Neural-network predictions for known or invented materials:

amorphous Bi0.5Zr0.42Nb0.08Ox by ML-DFT-r2SCAN (remark: a learned potential made the glass) => static dielectric constant 25.7
amorphous H37C32Si21O10 at 2.290 g/cm³ by ML-DFT-r2SCAN (remark: a learned potential made the glass) => static dielectric constant 6.01
amorphous Si0.87Al0.07Sr0.06Ox by ML-DFT-r2SCAN (remark: a learned potential made the glass) => static dielectric constant 4.62
amorphous silicon aluminum oxynitride (Si0.8Al0.2O1.335N0.377) by ML-DFT-r2SCAN (remark: a learned potential made the glass) => static dielectric constant 5.45
amorphous Ta0.54Y0.46Ox by ML-DFT-r2SCAN (remark: a learned potential made the glass) => static dielectric constant 19.3
amorphous silicon tungsten oxynitride (Si0.74W0.26O1.758N0.335) by ML-DFT-r2SCAN (remark: a learned potential made the glass) => static dielectric constant 6.04
amorphous Se0.41Sb0.37Ge0.15Te0.07 by ML-DFT-r2SCAN (remark: a learned potential made the glass) => static dielectric constant 27.1
amorphous Sn0.62Si0.23In0.15Ox by ML-DFT-r2SCAN (remark: a learned potential made the glass) => static dielectric constant 12.2
amorphous Zn0.65In0.18Bi0.17Ox by ML-DFT-r2SCAN (remark: a learned potential made the glass) => static dielectric constant 16.2
amorphous Ti0.57H0.43 (mass density 1.790 g cm⁻³) by ML-DFT-r2SCAN (remark: a learned potential made the glass) => static dielectric constant 14.4
amorphous Y0.66Si0.26Pb0.08Ox by ML-DFT-r2SCAN (remark: a learned potential made the glass) => static dielectric constant 15.3
amorphous silicon boron oxynitride (Si0.64B0.36O1.149N0.447) by ML-DFT-r2SCAN (remark: a learned potential made the glass) => static dielectric constant 4.49
amorphous Hf62Ti35Ta3 oxide by ML-DFT-r2SCAN (remark: a learned potential made the glass) => static dielectric constant 22.1
amorphous Y0.42Ti0.24Ta0.24Nb0.1Ox by ML-DFT-r2SCAN (remark: a learned potential made the glass) => static dielectric constant 21.9
amorphous Zr59Lu41 oxide by ML-DFT-r2SCAN (remark: a learned potential made the glass) => static dielectric constant 20.1
amorphous Te0.61B0.39Ox by ML-DFT-r2SCAN (remark: a learned potential made the glass) => static dielectric constant 15.2